These calculated values have been blurred a little, so none is exact

compound & space group & case & method & remark & result \\
\hline
rutile GeO2 & - & interstitial Ta [+5] & approximate HSE06 & r2SCAN's barrier changed by -0.85 eV from the smaller supercell to the larger, so it may not be converged in the cell's size; In r2SCAN a form with the displaced host atom further from the guest, or the host further rearranged, lies up to 0.8 eV below the lowest compact form & diffusion barrier (in all three dimensions) 2.31 eV \\
ZnTe & F-43m & Mn_int carrying total charge +2, zinc-blende, unpaired electrons: 5 & approximate r2SCAN & - & migration barrier (in all three dimensions) 0.57 eV \\